Surrogate-model predictions

Q: What does ML-predicted r2SCAN+rVV10 give for Y(0001) on a B-ended W2B(001) substrate (remark: this method has passed no lab check, and failed one on pairs that react)?
A: The work of separation is 3.5 J/m2.

Task: estimate the ML-predicted r2SCAN+rVV10 result for PdF4(110) (Fdd2) deposited on InGaN2(110) (Pmc2_1) [wurtzite (10-10)].
Answer: work of separation 2.2 J/m2

Q: What does ML-predicted r2SCAN+rVV10 give for V(100) (Im-3m) deposited on PtO2(010) (Pnnm) (remark: this method failed a lab check: work of separation)?
A: The work of separation is 7.1 J/m2.

Q: What does ML-predicted r2SCAN+rVV10 give for CoSi2(111) (Fm-3m) deposited on ZnSb(001) (Pbca) (remark: this method failed a lab check: work of separation)?
A: The work of separation is 1.5 J/m2.

Task: estimate the ML-predicted r2SCAN+rVV10 result for YGe(111) (Cmcm) deposited on ScAlN2(010) (Pmc2_1) [wurtzite (10-10)] (remark: this method failed a lab check: work of separation).
Answer: work of separation 1.7 J/m2

Task: estimate the ML-predicted r2SCAN+rVV10 result for P63/mmc Ta2GaC(0001) on Cmcm ZrTe5(021).
Answer: work of separation 2.3 J/m2

Task: estimate the ML-predicted r2SCAN+rVV10 result for TbMg(110) (Pm-3m) deposited on Bi2In4S9(001) (P2_1/m) (remark: this method failed a lab check: work of separation).
Answer: work of separation 2.5 J/m2

Task: estimate the ML-predicted r2SCAN+rVV10 result for Fd-3m LaRu2(110) on I4/mmm WSi2(001).
Answer: work of separation 4.3 J/m2

Q: What does ML-predicted r2SCAN+rVV10 give for Nb3Al2C(110) (P4_132) deposited on Ni(110) (Fm-3m)?
A: The work of separation is 4.5 J/m2.

Q: What does ML-predicted r2SCAN+rVV10 give for LaCd(111) (Pm-3m) deposited on BaSb2O6(11-20) (P-31m) (remark: this method failed a lab check: work of separation)?
A: The work of separation is 3.7 J/m2.

Task: estimate the ML-predicted r2SCAN+rVV10 result for PdCu3(100) (Pm-3m) deposited on MnPd(110) (P4/mmm).
Answer: work of separation 3.2 J/m2

Q: What does ML-predicted r2SCAN+rVV10 give for Rh(111) on a Bi2O3(−101) substrate (remark: this method failed a lab check: a work of adhesion's change between two substrates)?
A: The work of separation is 1.2 J/m2.

Task: estimate the ML-predicted r2SCAN+rVV10 result for Zr3O(10-11) (R-3c) deposited on TaP(103) (I4_1md).
Answer: work of separation 3.2 J/m2

Q: What does ML-predicted r2SCAN+rVV10 give for Hf3Te2(001) (I4/mmm) deposited on AgInSe2(101) (I-42d) (remark: this method failed a lab check: work of separation)?
A: The work of separation is 0.3 J/m2.

Task: estimate the ML-predicted r2SCAN+rVV10 result for ZnS(100) (F-43m) deposited on WO3(001) (P4/nmm).
Answer: work of separation 1 J/m2

Task: estimate the ML-predicted r2SCAN+rVV10 result for Fm-3m YN(100) on Pnma Sr3GeO(100).
Answer: work of separation 0.6 J/m2

Q: What does ML-predicted r2SCAN+rVV10 give for Ag(001) on a MoSi2(101) substrate (remark: this method has passed no lab check, and failed one on pairs that react)?
A: The work of separation is 2.4 J/m2.

Q: What does ML-predicted r2SCAN+rVV10 give for TiGa3(112) (I4/mmm) deposited on SrSb2O6(10-12) (P-31m) (remark: this method failed a lab check: work of separation)?
A: The work of separation is 1.9 J/m2.

Task: estimate the ML-predicted r2SCAN+rVV10 result for Pm-3m ErMg(110) on Fd-3m YPt2(110).
Answer: work of separation 3.4 J/m2

Task: estimate the ML-predicted r2SCAN+rVV10 result for TiW(111) (Fd-3m) [bcc (111)] deposited on ZnSe(110) (F-43m) (remark: this method failed a lab check: work of separation).
Answer: work of separation 2.4 J/m2

Q: What does ML-predicted r2SCAN+rVV10 give for HoHg(111) (Pm-3m) deposited on SrAg5(0001) (P6/mmm)?
A: The work of separation is 2.1 J/m2.

Q: What does ML-predicted r2SCAN+rVV10 give for LiZn(110) (Fd-3m) deposited on RbO(001) (Immm) (remark: this method failed a lab check: work of separation)?
A: The work of separation is 0.4 J/m2.

Q: What does ML-predicted r2SCAN+rVV10 give for P63/mmc MnAs(10-10) on P21/c Pb2O3(100) (remark: this method failed a lab check: work of separation)?
A: The work of separation is 1.4 J/m2.

Q: What does ML-predicted r2SCAN+rVV10 give for Yb(100) (Fm-3m) deposited on Co2MnSi(110) (Fm-3m)?
A: The work of separation is 2.6 J/m2.